Estimates, from a fitted model

Columns: ML-estimated bulk modulus [GPa]; ML-estimated mean atomic volume [Å³]; ML-estimated thermal conductivity [W m⁻¹ K⁻¹]; ML-estimated elastic modulus E [GPa]; ML-estimated shear modulus [GPa]
F₂: 4.0 15.15 2.33 8.9 3.52
NdFeAsO₀.₉F₀.₁: 100 16.96 3.18 122 48.6
Ge₂NaS₆Ti: 29 22.0 1.22 41.9 16.3
CoMg₃O₄: 160 9.54 12.6 265 109
Mo₃Sb₅.₆Te₁.₄: 110 22.5 3.86 150 61
HfAg2: 120 18.25 29.9 128 46.2
Ir₂OSi₄: 200 14.17 9.0 227 89
CaO₆Rb₂Ti₂: 74 15.41 1.79 107 40.8
HfP: 160 17.66 22.8 208 82
NaOs2O6: 160 12.41 5.9 187 73
Cu4Sn2Te5: 43 27.0 1.78 51 18.8
Cd₂O₅Sm₂: 130 14.69 2.30 123 46.6
NdSe4: 43 25.8 2.45 54 21.9
RbCdF4: 38 16.71 1.75 39.2 15.0
K₂O₃Os: 52 16.35 2.62 64 24.3
Cr₄Hf₂O₁₂Si: 190 10.61 3.18 258 101